A fitted model's guesses for known or invented materials.

Sc4Zr3O12 (scandium zirconate) [R-3], (0001) facet, from the bulk band edges by ML-r²SCAN -> IP 6.97 eV
Pa2GaCuI12 [C2/m], (10-1) surface, from the bulk band edges by ML-HSE06 -> IP 6.36 eV
Ba2O3Ra14S21 [P2_1/c], (001) facet, from the bulk band edges by ML-r²SCAN+rVV10 -> IP 3.66 eV
Bi3GaO6 [Cmc2_1], (130) facet, from the bulk band edges by ML-HSE06 -> IP 5.95 eV
AlO4TiV [Imma], (103) facet, from the bulk band edges by ML-r²SCAN -> IP 3.63 eV
As2BeO9Se [P-1], (010) facet, from the bulk band edges by ML-HSE06 -> IP 10.53 eV
CuO (cupric oxide) [Fm-3m], (100) facet, from the bulk band edges by ML-r²SCAN -> IP 4.93 eV
InF3 (indium fluoride) [Pnma], (010) facet, from the bulk band edges by ML-r²SCAN -> IP 11.00 eV
Al2Ga2O7Sr [Cmcm], (110) facet, from the bulk band edges by ML-r²SCAN -> IP 6.92 eV
Pb2O(TeO4) [C2/m], (110) surface, from the bulk band edges by ML-HSE06 -> IP 6.02 eV
BeP2O6 (beryllium metaphosphate) [C222_1], (101) facet, from the bulk band edges by ML-HSE06 -> IP 10.86 eV
CuGaO2 [R-3m], (01-12) surface, from the bulk band edges by ML-r²SCAN -> IP 5.06 eV
GeS3Si [P2_1/c], (100) facet, from the bulk band edges by ML-r²SCAN+rVV10 -> IP 6.00 eV
double perovskite strontium magnesium molybdate [P2_1/c], (13-1) facet, from the bulk band edges by ML-HSE06 -> IP 7.42 eV
Hf2O8SnTi [P2], (011) facet, from the bulk band edges by ML-HSE06 -> IP 8.12 eV
Ba3Ge4P6 [P21/m], (011) surface, from the bulk band edges by ML-r²SCAN -> IP 3.54 eV